Rough figures, taken from calculations and perturbed at random

With approximate HSE06, we obtain for F occupying one O site paired with Ta occupying one Hf site at nearest-neighbour distance in HfZrO4 (Pc) (an ordered alloy) a binding energy, neutral complex from neutral partners of 0.25 eV.
Calculations on Sc substituting for Al next to a vacancy on the Al site in wurtzite AlN (P63mc) with approximate HSE06 (remark: Sc_Al–v_Al can rearrange into a lower defect; v_Al can rearrange into a lower defect) yield a pair binding energy (Sc_Al(0) + v_Al(-2) → Sc_Al–v_Al(-2)) of -0.02 eV.
Calculations on the V_O-V_O complex in HfO2 (Pca21) with approximate HSE06 yield a binding energy of the pair in charge state 0 of -0.26 eV.
Calculations on C on Al's site next to Si on Al's site in α-Al2O3 with approximate HSE06 yield an energy lowering upon pairing, C_Al(+1) + Si_Al(+1) → C_Al–Si_Al(+2) of 0.16 eV.
With approximate HSE06, we obtain for substitutional Se on the As site adjacent to the V_As defect in zinc-blende GaAs (F-43m) (remark: Se_As–v_As(-2) can rearrange into a lower defect; Se_As–v_As can rearrange into a lower defect; v_As can rearrange into a lower defect) an association energy for Se_As(+1) + v_As(-1) + 2 e⁻ → Se_As–v_As(-2) of 0.4 eV.
Calculations on the nearest-neighbour pair of C occupying one O site and one Nb atom in place of a host Zr atom in monoclinic ZrO2 (P21/c) with approximate HSE06 (remark: C_O–Nb_Zr(+7) may not be converged; C_O(+6) may not be converged) yield a binding energy (positive if they attract) (C_O(+6) + Nb_Zr(+1) → C_O–Nb_Zr(+7)) of -0.96 eV.
Calculations on a Be atom at an interstitial site beside a Mg atom occupying a Ga site in wurtzite GaN (P63mc) with approximate HSE06 yield a pair binding energy at total charge +1 of 0.9 eV.